Compound  Space group  Functional  Static ε_r
CsNa2PS4  I-42m  ML-r2SCAN and r2SCAN+rVV10  6.39
ordered Cs₀.₇₅Li₀.₂₅F  P31m  ML-r2SCAN meta-GGA  7.7
LaPdCrO₆  P3̄1c  ML-r2SCAN meta-GGA  30.1
RbCu₂AuO₂  Pnnm  ML-r2SCAN meta-GGA  7.1
Li₈SiO₆  P6₃cm  ML-r2SCAN meta-GGA  6.6
Ca₂RuO₄  Pbca  ML-PBEsol+U  15.9
Ba₅CaS₆  C2/m  ML-r2SCAN and r2SCAN+rVV10  13.8
Cs3Ta6V6AsO34  C2/m  ML-r2SCAN meta-GGA  23.8
BaCr2Te4  P2/c  ML-r2SCAN meta-GGA  18.0
Sr(NO₃)₂  Fdd2  ML-r2SCAN meta-GGA  5.19
NaNdW₂O₈  I4̄  ML-r2SCAN meta-GGA  11.1
Bi2Pd2O5  P42/m  ML-r2SCAN meta-GGA  23.4
ordered In₀.₅Ga₀.₅Se₀.₅S₀.₅  P3m1  ML-r2SCAN and r2SCAN+rVV10  9.3
CsFe₄Te₄  Pmmm  ML-r2SCAN meta-GGA  14.1
BaBi2SnS6  C2/c  ML-r2SCAN meta-GGA  29.8
Ba₂ZnSb₂  Ibam  ML-r2SCAN and r2SCAN+rVV10  18.8
ZnSe₃O₉  Cc  ML-PBE0  6.9
Ba₇Zr₃Sb₄S₁₉  C2  ML-r2SCAN meta-GGA  35.0
RbCd(FeO₂)₃  R3  ML-r2SCAN meta-GGA  10.1
HfMgS₅  P2₁/m  ML-r2SCAN meta-GGA  9.5
BiB₂S₄  P4/nnc  ML-r2SCAN meta-GGA  14.9
Nd₂BeB₂O₇  P2₁  ML-r2SCAN meta-GGA  11.8
Si₂Ge₆Se₃S₁₀  P1  ML-r2SCAN and r2SCAN+rVV10  8.5
Mn₂Ge₂N₃O₃  C2/c  ML-r2SCAN+U and HSE06  11.4